Predictions of a model fitted to DFT for possibly hypothetical materials

rhombohedral Cs₂LiAl₃F₁₂ (space group #166), Ba dopant on a Cs site (Ba_Cs)
functional: ML-hybrid DFT (HSE06)
remark: further charges may be stable
charge-state transition level (+1/0) referenced to the VBM: 8.3 eV

hexagonal ScN (space group #186), native N interstitial (Nᵢ)
functional: ML-hybrid DFT (HSE06)
remark: further charges may be stable
charge-state transition level (+1/0) referenced to the VBM: 1.0 eV

junction between InₓAl₁₋ₓAs (x = 0.375) and InₓAl₁₋ₓP (x = 0.0625), pseudomorphic on GaAs(001)
functional: ML-HSE06+SOC
remark: this method failed a lab check
valence band discontinuity ΔEv (positive if higher in In₀.₃₇₅Al₀.₆₂₅As): 0.7 eV

C11H11F3N2O4Se (space group Cc)
functional: ML-r2SCAN+rVV10
effective hole mass: 12 m0

Ta deposited on c-BN(001)
functional: ML-r2SCAN with HSE06 band edges
remark: this method failed a lab check
electron injection barrier: 3.0 eV

As-S-Si-Sb glass (30 at.% S, 15 at.% Si and 11 at.% Sb, balance As)
functional: ML-r2SCAN+D3
remark: a learned potential made the glass
formation energy: -0.2 eV atom⁻¹

LaPdYO6 (space group P-31c)
functional: ML-DFT (r2SCAN)
modulus of elasticity in shear: 40 GPa

Mg2ZrFe3 (space group Cmmm), (001) surface
functional: ML-DFT (r2SCAN)
workfunction: 3.5 eV

junction between CdS₁₋ₓSeₓ (x = 0.3125) and AlP, pseudomorphic on InP(001)
functional: ML-HSE06+SOC
remark: this method failed a lab check
conduction band discontinuity ΔEc (positive if higher in AlP): 0.4 eV

PtCu6Au (space group P4/mmm), (101) surface
functional: an ML model of the study of adsorption in HSE06+D4 (starting from r2SCAN+rVV10's structures)
hydrogen adsorption energy E_ads at the HSE06-D4 level: -0.5 eV

wurtz-stannite Cu₂HgSiS₄, Ni dopant on a Cu site (Ni_Cu)
functional: ML-hybrid DFT (HSE06)
remark: further charges may be stable
charge-state transition level (+1/0) referenced to the VBM: 0.7 eV

WC(101̄0) on top of IrSi(011)
functional: ML-r2SCAN+rVV10
remark: this method failed a lab check
work of interfacial separation: 3.1 J m⁻²

rhombohedral Zn₃Cu₃Si₂Ag₄N₈ (space group #166)
functional: ML-r2SCAN+rVV10
predicted energy gap: 0.0 eV

tetragonal Fr₂MgF₄ (space group #139)
functional: ML-DFT (r2SCAN)
high-frequency relative permittivity: 2.4

rhombohedral LiSbF₆ (space group #148), S dopant on a F site (S_F)
functional: ML-DD-RSH-CAM
remark: further charges may be stable
charge-state transition level (0/−1) referenced to the VBM: 8.9 eV

Ga-S-Ge-Te glass (19 at.% S, 12 at.% Ge and 10 at.% Te, balance Ga)
functional: an ML model of a learned potential
ρ_mass: 4.6 g/cm3